Crystal; Space group; Case; Method; Result
Co2SeSO8; P1; T = 300 K; ML-r2SCAN+U; isotopically pure lattice thermal conductivity 1.91 W/(m K)
NaAl(SeO4)2; P-3; -; ML-r2SCAN; mean lattice thermal conductivity with one isotope of each element at 300 K by the Boltzmann equation in r2SCAN 1.75 W/(m K)
SrCaLiInO5; C2; T = 300 K; ML-r2SCAN+U; isotopically pure lattice thermal conductivity 3.13 W/(m K)
Cs4RbK3Br8; R-3m; temperature: 300; ML-r2SCAN+rVV10; mean lattice thermal conductivity with one isotope of each element at 300 K by the Boltzmann equation in r2SCAN 0.61 W/(m K)
Hg2Mo2O7; P-1; T = 300 K; ML-r2SCAN; isotopically pure lattice thermal conductivity 1.93 W/(m K)
BGa3O6; Pnma; -; ML-r2SCAN; mean lattice thermal conductivity with one isotope of each element at 300 K by the Boltzmann equation in r2SCAN 5.2 W/(m K)
Ca2CoF6; P21/c; T = 300 K; ML-r2SCAN+U; isotopically pure lattice thermal conductivity 2.36 W/(m K)
K3PuMgAg2GeSe7; I-4; T = 300 K; ML-r2SCAN; isotopically pure lattice thermal conductivity 0.48 W/(m K)